compound & symmetry & functional & max. plasma freq. [eV] \\
\hline
AuSe & C2/m, #12 & ML-r²SCAN+rVV10 & 2.57 \\
AuRuSb & I422, #97 & ML-r2SCAN meta-GGA & 2.50 \\
La2Rh3PdGe4 & P-4m2 & ML-r2SCAN meta-GGA & 4.61 \\
Zn24Ni5Ag8Au35 & Pmmm, #47 & ML-r2SCAN meta-GGA & 6.64 \\
Pd3Cu8 & C2/m, #12 & ML-r2SCAN meta-GGA & 6.74 \\
Hf2Co2Cu2PY & P-4m2, #115 & ML-r2SCAN meta-GGA & 2.66 \\
RhLa4Al & I4/mcm, #140 & ML-r2SCAN meta-GGA & 2.56 \\
Y2Si2Ru7Pt2 & Imm2, #44 & ML-r2SCAN meta-GGA & 3.61 \\
TaCu2Zn & I4/mmm, #139 & ML-r2SCAN meta-GGA & 5.32 \\
Ba2Co3Si4Pd2 & P41212 & ML-r2SCAN meta-GGA & 2.68 \\
HfCo6Ge4 & P4/mmm, #123 & ML-r2SCAN meta-GGA & 3.17 \\
Be2AuC & P63/mmc & ML-r2SCAN meta-GGA & 6.71 \\
Sc3Fe & C2/m, #12 & ML-r2SCAN meta-GGA & 1.89 \\
ZrNbZn2Si4 & P4mm, #99 & ML-r2SCAN meta-GGA & 3.63 \\
Cu3Al4Au & Pnma, #62 & ML-r2SCAN meta-GGA & 6.34 \\
VCrMo2O8 & I4/mcm & ML-r²SCAN+U & 1.72 \\
LiPd3Zn2 & P4/mmm, #123 & ML-r2SCAN meta-GGA & 6.49 \\
Mn21In4C12Cl3 & P63/mcm & ML-r2SCAN meta-GGA & 2.10 \\
LaAgZn14 & Amm2 & ML-r2SCAN meta-GGA & 5.32 \\
BaLi4H6Pd6Au & P-62m, #189 & ML-r²SCAN+rVV10 & 4.32 \\
Ti2Ni9Pd & P4/mmm, #123 & ML-r2SCAN meta-GGA & 3.53 \\
TiNiRh & Cmcm, #63 & ML-r2SCAN meta-GGA & 4.23 \\
CaNiRhGe2 & I-4m2, #119 & ML-r2SCAN meta-GGA & 4.54 \\
La6LiS5 & C2/m, #12 & ML-r²SCAN+rVV10 & 3.27 \\
Cd2TiIrO6 & P21/c, #14 & ML-r2SCAN meta-GGA & 1.56 \\
Mg8Ta14Zn7Rh7Pb & R-3, #148 & ML-r2SCAN meta-GGA & 2.17 \\
Zr4CoCu3 & Pmm2, #25 & ML-r2SCAN meta-GGA & 2.74 \\
Mg2YZn3 & P4/mmm, #123 & ML-r2SCAN meta-GGA & 5.78 \\
Y6Pt2In & Immm, #71 & ML-r2SCAN meta-GGA & 1.75 \\
La12Y8Pt15 & R-3m, #166 & ML-r2SCAN meta-GGA & 2.47 \\
SrScGa2 & P4/mmm, #123 & ML-r2SCAN meta-GGA & 4.96 \\
B3Ga & Pmmm, #47 & ML-r2SCAN meta-GGA & 4.85 \\